ML-r2SCAN+rVV10 with HSE06 band edges gives aluminum at the phosphorus position in RbSi2P3 [C2/c, monoclinic] (remark: further charges may be stable) a transition level ε(0/−1) measured from the VBM of 1.00 eV. ML-HSE06 gives oxygen at the arsenic position in As4S3 [P6_3mc, hexagonal] (remark: further charges may be stable) a transition level ε(0/−1) measured from the VBM of 1.19 eV. ML-HSE06 gives hafnium at the tantalum position in AgTaO3 [R-3c, rhombohedral] (remark: further charges may be stable) a transition level ε(0/−1) measured from the VBM of 0.27 eV. ML-HSE06 gives Rh on Te's site in Ga2GeTe [I-42d] (remark: further charges may be stable) a transition level ε(0/−1) measured from the VBM of 0.15 eV. ML-HSE06 predicts that an oxygen vacancy in LaOH [P-31m, trigonal] (remark: further charges may be stable) has a transition level ε(0/−1) measured from the VBM of 4.20 eV. ML-r2SCAN with HSE06 band edges gives bismuth at the oxygen position in CaP2O6 [Cc, monoclinic] (remark: further charges may be stable) a transition level ε(0/−1) measured from the VBM of 4.46 eV. ML-HSE06 predicts that sulfur at the phosphorus position in CaIn2P2 [P6_3/mmc, hexagonal] (remark: further charges may be stable) has a transition level ε(0/−1) measured from the VBM of 0.97 eV. ML-HSE06 gives a lithium antisite on the nitrogen site in Li4MgZr3N6 [R-3m, rhombohedral] (remark: further charges may be stable) a transition level ε(0/−1) measured from the VBM of 2.29 eV.